Neural-network predictions (not first-principles results).

ML-r2SCAN with spin–orbit coupling predicts that TaBa2O3N (space group Immm, orthorhombic) has a r2SCAN gap with the coupling of 1.02 eV.
ML-r2SCAN predicts that AlLuSe3 (space group Pnma, orthorhombic) has a hole polaron binding of 47 meV.
ML-r2SCAN, against HSE06's band edges gives a strontium dopant on an yttrium site (Sr_Y) in yttrium orthovanadate (YVO4) (space group I4_1/a, tetragonal) a defect's deepest level, from the nearer band edge of 0.71 eV.
ML-r2SCAN gives SnLaPb2TlSe4S (space group P6_3mc, hexagonal) a volume of 30.0 Å³ per atom.